Machine-learning estimates, not calculations

Be on Hf's site next to Ti on Hf's site in HfZrO4 (Pc) (an ordered alloy) was studied in ML-HSE06, where its binding energy of the complex for (Be_Hf–Ti_Hf) (q = +2) formed from Be_Hf (q = +1) + Ti_Hf (q = +1) (positive = bound) equals 0.39 eV.
An iron–chlorine defect pair (Fe_i–Cl_i) in c-Si was studied in ML-HSE06, where its binding energy of the complex for neutral pair from neutral constituents (positive = bound) equals 0.7 eV.
Be on Si's site next to P on Si's site in 3C-SiC (F-43m) was studied in ML-HSE06, where its binding energy of the complex for (Be_Si–P_Si) (q = 0) formed from Be_Si (q = -1) + P_Si (q = +1) (positive = bound) equals 0.57 eV.
Within ML-estimated HSE06, a hydrogen–iron defect pair (H_i–Fe_Mg) in rock-salt MgO (remark: shallow levels aren't counted) is found to have a (+3/+2) level relative to the valence band maximum of 0.08 eV.